# Predictions of a model fitted to DFT for possibly hypothetical materials (not calculations)

A chlorine substitutional on selenium in ordered Mg0.5Zn0.5Se (space group Pmn2_1, no. 31) was studied in an ML model of the study of a defect (r²SCAN+rVV10, against HSE06's band edges, with one trapped carrier's self-interaction removed) (remark: further charges may be stable), where its defect formation enthalpy at mid-gap EF under the growth conditions most favourable to the defect equals 0.23 eV.
Within ML-r²SCAN with HSE06 band edges, interstitial calcium in Bi2NpO6 (space group Pnnm, no. 58) (in the growth that favours it most) (remark: further charges may be stable) is found to have a defect formation enthalpy with the Fermi energy at midgap of 1.71 eV.
A tellurium monovacancy in Ag2ZrTe3 (space group C2/m, no. 12) (in the growth that favours it most) was studied in ML-r²SCAN with HSE06 band edges (remark: further charges may be stable), where its defect formation enthalpy with the Fermi energy at midgap equals 2.09 eV.
Interstitial hydrogen in Tm2SnS4 (space group Fd-3m, no. 227) was studied in an ML model of the study of a defect (r²SCAN, against HSE06's band edges) (remark: further charges may be stable), where its defect formation enthalpy at mid-gap EF under the growth conditions most favourable to the defect equals 1.34 eV.
Within ML-r²SCAN+rVV10 with HSE06 band edges, an arsenic substitutional on sulfur in HfS3 (space group P2_1/m, no. 11) (in the growth that favours it most) (remark: further charges may be stable) is found to have a defect formation enthalpy with the Fermi energy at midgap of 1.82 eV.
Within ML-r²SCAN with HSE06 band edges, a silver-on-calcium antisite defect in CaAgSF (space group P4/nmm, no. 129) (in the growth that favours it most) (remark: further charges may be stable) is found to have a defect formation enthalpy with the Fermi energy at midgap of 0.51 eV.
A zinc substitutional on calcium in CaAlO(BO3) (space group Ccc2, no. 37) (in the growth that favours it most) was studied in ML-r²SCAN with HSE06 band edges (remark: further charges may be stable), where its defect formation enthalpy with the Fermi energy at midgap equals 1.05 eV.
Interstitial K in Pb2Se5 (space group P1) was studied in an ML model of the study of a defect (r²SCAN+rVV10, against HSE06's band edges) (remark: further charges may be stable), where its defect formation enthalpy at mid-gap EF under the growth conditions most favourable to the defect equals 1.03 eV.
Within ML-r²SCAN with HSE06 band edges, a magnesium substitutional on copper in Cu2S (space group P4_32_12, no. 96) (in the growth that favours it most) (remark: further charges may be stable) is found to have a defect formation enthalpy with the Fermi energy at midgap of 1.40 eV.
Within ML-r²SCAN with HSE06 band edges, a boron substitutional on oxygen in Zn2MgO3 (space group Imm2, no. 44) (in the growth that favours it most) (remark: further charges may be stable) is found to have a defect formation enthalpy with the Fermi energy at midgap of 4.40 eV.
Within an ML model of the study of a defect (r²SCAN, against HSE06's band edges), interstitial chlorine in columbite-type ZnV2O6 (remark: further charges may be stable) is found to have a defect formation enthalpy at mid-gap EF under the growth conditions most favourable to the defect of 5.40 eV.
A promethium substitutional on calcium in Ca3B2P4 (space group Pnnm, no. 58) (in the growth that favours it most) was studied in ML-r²SCAN with HSE06 band edges (remark: further charges may be stable), where its defect formation enthalpy with the Fermi energy at midgap equals 0.60 eV.